{"formula": "P6/mmm TiB2(10-12) on P42/mnm CoF2(110)", "xc": "ML-r²SCAN+rVV10 with HSE06 band edges", "remark": "this method failed a lab check", "n-SBH [eV]": 2.5}
{"formula": "Fe3Si(111)/tetragonal ZrO2(100), lattice match 2", "xc": "ML-r²SCAN+rVV10 with HSE06 band edges", "remark": "this method failed a lab check", "n-SBH [eV]": 1.6}
{"formula": "AuSn(10-10)/Ga2AsP(100) [zincblende (110)]", "xc": "ML-r²SCAN+rVV10 with HSE06 band edges", "remark": "this method failed a lab check", "n-SBH [eV]": 1.2}
{"formula": "P4/mbm V3B2(100) on Fm-3m Mg2Sn(111)", "xc": "ML-r²SCAN+rVV10 with HSE06 band edges", "remark": "this method failed a lab check", "n-SBH [eV]": 0.0}
{"formula": "NdZn(110)/Ag3AsSe3(11-20)", "xc": "ML-r²SCAN+rVV10 with HSE06 band edges", "remark": "this method failed a lab check; 4f levels left out", "n-SBH [eV]": 0.7}
{"formula": "Pd2Si(10-10)/FeS2(100)", "xc": "ML-r²SCAN+rVV10 with HSE06 band edges", "remark": "this method failed a lab check", "n-SBH [eV]": 0.4}
{"formula": "PtSn2(110)/orthorhombic BaTiO3(010)", "xc": "ML-r²SCAN+rVV10 with HSE06 band edges", "remark": "this method failed a lab check", "n-SBH [eV]": 0.2}
{"formula": "NiSb2(110)/CaO2H2(0001)", "xc": "ML-r²SCAN+rVV10 with HSE06 band edges", "remark": "this method failed a lab check", "n-SBH [eV]": 4.4}